| Formula | Space group | Functional | Total (electronic + ionic) dielectric constant |
|---|---|---|---|
| Cr2Mg2O7 | Fd-3 | ML-r2SCAN+U and HSE06 | 12.9 |
| Ag2FeAlO4 | I-4 | ML-DFT-r2SCAN | 11.5 |
| BaMg3O5Zn | P1 | ML-r2SCANh | 12.5 |
| Li4MgO6Po | C2 | ML-PBEsol+U | 16.4 |
| MgCrCoSnF11 | P-42m | ML-r2SCAN+U and HSE06 | 5.40 |
| AsCuF7 | Imma | ML-r2SCAN and HSE06 | 4.41 |
| AlGeS3 | Pnma | ML-r2SCAN+rVV10 | 10.2 |
| Ni9O10Zn | P-1 | ML-r2SCAN+U and HSE06 | 12.4 |
| Mn3O8Sb2 | C2/m | ML-r2SCAN+U and HSE06 | 11.0 |
| fluorite-type lead fluoride | - | ML-PBE0 | 32.1 |
| rubidium hydrogen selenate (RbHSeO4) | P2_1/c | ML-DFT-r2SCAN | 5.38 |
| La3ScAl2O9 | P-3c1 | ML-DFT-r2SCAN | 31.9 |
| Lu2PoS2 | Immm | ML-DFT-HSE06 | 14.2 |
| Ag2F12Ge2RuTl4 | P-1 | ML-DFT-r2SCAN | 15.9 |
| P2PbS3Se3 | R3 | ML-r2SCAN and r2SCAN+rVV10 | 14.6 |
| CaPb3S4 | Pm-3m | ML-DFT-r2SCAN | 120 |
| As3Ca3N7 | P2/c | ML-DFT-r2SCAN | 19.0 |
| Rb2S5Si2 | C2/c | ML-r2SCAN+rVV10 | 6.38 |
| CdO2Zn | P6_3mc | ML-r2SCAN and r2SCAN+rVV10 | 10.9 |
| Cl2CuF6Sr2 | Fm-3m | ML-r2SCAN+rVV10 | 11.0 |
| BeCo2O4 | Fd-3m | ML-r2SCAN+U and HSE06 | 8.4 |
| CaF7GaRa | P2/c | ML-DFT-r2SCAN | 9.0 |
| Pb2Te3 | C2/c | ML-r2SCAN+rVV10 | 85 |
| Ga2MnS3Se | P1 | ML-DFT-r2SCAN | 8.6 |